Properties predicted by machine learning for possibly hypothetical materials

triclinic hafnium titanium oxide Hf7TiO16 (#2), (001) facet, from the bulk band edges / ML-HSE06 / conduction band minimum below the vacuum level: 3.32 eV
monoclinic H2P2O7 (#12), (111) facet, from the bulk band edges / ML-r2SCAN+U / conduction band minimum below the vacuum level: 2.44 eV
Na4MgSi2Se6 (C2), (100) surface, from the bulk band edges / ML-HSE06 / conduction band minimum below the vacuum level: 2.10 eV
monoclinic (NH4)3Y2(PO4)3 (#15), (110) facet, from the bulk band edges / ML-HSE06 / conduction band minimum below the vacuum level: 0.44 eV
AgCd2AlSe4 (I-42m), (001) surface, from the bulk band edges / ML-r2SCAN+rVV10 / conduction band minimum below the vacuum level: 4.40 eV
Ba12Ca3Si4Ge2N18 (P-1), (211) surface, from the bulk band edges / ML-HSE06 / conduction band minimum below the vacuum level: 0.09 eV
orthorhombic BeSiAsP (#24), (110) facet, from the bulk band edges / ML-r2SCAN / conduction band minimum below the vacuum level: 4.33 eV
tetragonal potassium lithium oxide K2Li4O3 (#139), (110) facet, from the bulk band edges / ML-r2SCAN / conduction band minimum below the vacuum level: -0.54 eV